Estimated by a model fitted to DFT

With ML-HSE06, we obtain for a vacant Al site directly beside Na substituting for Al in w-AlN (remark: shallow levels aren't counted) a transition level above valence band (0/-1) of 1.93 eV.
With estimated HSE06, we obtain for the Ta_W substitutional defect directly beside Ti on the W sublattice in 2H-WSe2 a binding energy (positive if they attract) (Ta_W(-1) + Ti_W(0) + h⁺ → Ta_W–Ti_W(0)) of 0.09 eV.
Calculations on Li replacing a Hf atom paired with a Sc atom occupying a Hf site in polar orthorhombic HfO2 with estimated HSE06 yield a E_B (neutral) of 0.96 eV.
With ML-predicted HSE06, we obtain for the Sb_Si-Cl_i pair in 4H-SiC (remark: shallow levels aren't counted) a location of ε(+2/0) above the valence band edge of 1.84 eV.
With ML-r²SCAN, we obtain for migration of the vanadium interstitial in InP (q = +4) a migration barrier of 1.84 eV.
Calculations on La on Zr's site next to interstitial O in monoclinic ZrO2 with estimated HSE06 yield a Fermi-level-dependent binding energy at the conduction band's bottom of 0.16 eV.
With surrogate r2SCAN, we obtain for As(Zr) diffusing via V(Zr) in ZrN (rock-salt) a long-range migration barrier of 2.85 eV.
With ML-estimated HSE06, we obtain for the 1NN complex of one Fe atom in an interstitial position with a single S atom replacing O in bixbyite In2O3 (remark: shallow levels aren't counted) a thermodynamic charge transition level (+8/+5) from the valence band of 0.25 eV.
Calculations on interstitially diffusing Cr [+1] in GaN (wurtzite) with ML-HSE06 yield a migration barrier of 1.46 eV.
Calculations on substitutional Be on the La site immediately neighbouring Be occupying one La site in hexagonal La2O3 with estimated HSE06 (remark: shallow levels aren't counted) yield a location of ε(0/-2) above the valence band edge of 1.46 eV.
Calculations on interstitial Ge diffusion in BeO [P63mc] (wurtzite, charge +2) with ML-predicted r2SCAN yield an activation energy for migration of 1.64 eV.
Calculations on the first-neighbour pair formed by Te at a site normally held by S and one Re atom in place of a host Mo atom in molybdenite (MoS2) [P63/mmc] with surrogate HSE06 yield a binding energy (positive if they attract) (between neutral defects) of 0 eV.